Machine-learning estimates, not calculations

Q: What does surrogate r2SCAN+rVV10 give for Cmcm ZrSi2(001) on Pmmn CuTe(001)?
A: The work of separation is 0.61 J/m².

Task: estimate the surrogate r2SCAN+rVV10 result for NiAl(111) [Pm-3m]/BaTe(100) [Fm-3m] (remark: this method failed a lab check: work of separation).
Answer: work of separation 1.1 J/m²

Q: What does surrogate r2SCAN+rVV10 give for Zr(0001)/RuO₂(110) (remark: this method has passed no lab check, and failed one on pairs that react)?
A: The work of separation is 6.33 J/m².

Task: estimate the surrogate r2SCAN+rVV10 result for Cu(111) [Fm-3m]/NiSb₂(010) [Pnnm].
Answer: work of separation 1.78 J/m²

Q: What does surrogate r2SCAN+rVV10 give for Hf₅Te₄(110) [I4/m]/NdNbO₄(010) [C2/c] (remark: this method failed a lab check: work of separation)?
A: The work of separation is 0.99 J/m².

Q: What does surrogate r2SCAN+rVV10 give for Na(110)/ZrSi(111) (remark: this method has passed no lab check, and failed one on pairs that react)?
A: The work of separation is 1.09 J/m².

Task: estimate the surrogate r2SCAN+rVV10 result for Im-3m Ta(100) on I4/mmm VNi3(112).
Answer: work of separation 4.64 J/m²

Task: estimate the surrogate r2SCAN+rVV10 result for Ti₆O(0001) [P-31c]/PbI₂(0001) [P6₃mc] [4H polytype] (remark: this method failed a lab check: work of separation).
Answer: work of separation 1.47 J/m²

Q: What does surrogate r2SCAN+rVV10 give for AuZn(110) [Pm-3m]/NbAu₂(10-11) [P6/mmm]?
A: The work of separation is 2.97 J/m².

Task: estimate the surrogate r2SCAN+rVV10 result for NiB(110) [Cmcm]/MgI₂(01-11) [P-3m1] (remark: this method failed a lab check: work of separation).
Answer: work of separation 0.93 J/m²

Task: estimate the surrogate r2SCAN+rVV10 result for CuS₂(110) [Pa-3]/Au(100) [Fm-3m].
Answer: work of separation 1.14 J/m²

Task: estimate the surrogate r2SCAN+rVV10 result for NbC(100) [Fm-3m]/Co(110) [Fm-3m].
Answer: work of separation 3.04 J/m²

Task: estimate the surrogate r2SCAN+rVV10 result for Ir₂Si(010) [Pnma]/PdCu₃(110) [Pm-3m].
Answer: work of separation 3.63 J/m²

Task: estimate the surrogate r2SCAN+rVV10 result for PbF₂(111) [Fm-3m]/Bi₂Te₂Se(0001) [R-3m].
Answer: work of separation 0.32 J/m²

Task: estimate the surrogate r2SCAN+rVV10 result for ZrRh₃(110) [Pm-3m]/SrMnO₃(110) [Pm-3m] (remark: this method failed a lab check: work of separation).
Answer: work of separation 2.86 J/m²

Task: estimate the surrogate r2SCAN+rVV10 result for Os(0001)/Pd₂Si(10−11) (remark: this method has passed no lab check, and failed one on pairs that react).
Answer: work of separation 3.6 J/m²

Task: estimate the surrogate r2SCAN+rVV10 result for Mo₃Ge(111) [Pm-3n]/InSe(0001) [P6₃/mmc] (remark: this method failed a lab check: work of separation).
Answer: work of separation 1.93 J/m²

Q: What does surrogate r2SCAN+rVV10 give for Ti₅Se₄(110) [I4/m]/TaBO₄(110) [I4₁/amd] (remark: this method failed a lab check: work of separation)?
A: The work of separation is 0.78 J/m².

Task: estimate the surrogate r2SCAN+rVV10 result for Pbcn W2C(101) on P4/mmm MnPd(110).
Answer: work of separation 3.62 J/m²

Q: What does surrogate r2SCAN+rVV10 give for AuZn(110) [Pm-3m]/Zn₂SnO₄(010) [Imma] [spinel (110)] (remark: this method failed a lab check: work of separation)?
A: The work of separation is 2.44 J/m².

Q: What does surrogate r2SCAN+rVV10 give for AgMg(110)/rutile-structured TiO₂(100) (remark: this method failed a lab check: a work of adhesion's change between two substrates)?
A: The work of separation is 1.24 J/m².

Q: What does surrogate r2SCAN+rVV10 give for LaGa₂(0001) [P6/mmm]/Ag₃AsS₄(010) [Pmn2₁] (remark: this method failed a lab check: work of separation)?
A: The work of separation is 3.06 J/m².

Task: estimate the surrogate r2SCAN+rVV10 result for Ru₅Si₃(100) [Pbam]/ScAl₃(111) [Pm-3m].
Answer: work of separation 4 J/m²

Task: estimate the surrogate r2SCAN+rVV10 result for DyH₂(111) [Fm-3m]/Re(0001) [P6₃/mmc].
Answer: work of separation 2.92 J/m²